Values estimated by a neural network for materials that may not exist (not simulated directly):

compound	symmetry	case	method	surface energy [J m-2]
KBa4Sb3S	No. 140	(112) facet	ML-r2SCAN+rVV10	0.56
Ni5Sr2Ge	No. 129	(114) facet	ML-r²SCAN	1.02
Eu2O(OH)2	P-3m1	(01-11) surface	ML-r2SCAN+rVV10	0.63
Na2Sc2CuNiMo2O12	No. 2	(011) facet	ML-r²SCAN	0.76
Sr4Li2Nb3Pb8O21	No. 165	(10-14) facet	ML-r2SCAN+rVV10	0.68
LiMgAgSi	No. 216	(110) facet	ML-r2SCAN+rVV10	0.81
ScGeNb2N4	No. 164	(10-10) facet	ML-r²SCAN	1.62
Ba3CuO	No. 221	(210) facet	ML-r²SCAN	0.41
VO(SeO3)	No. 14	(010) facet	ML-r2SCAN+U	0.37
AcSiS3	No. 14	(10-2) facet	ML-r²SCAN	0.44
Hf2Ta3Ge4	No. 62	(011) facet	ML-r²SCAN	1.90
VNi2Rh5	No. 42	(111) facet	ML-r²SCAN	2.46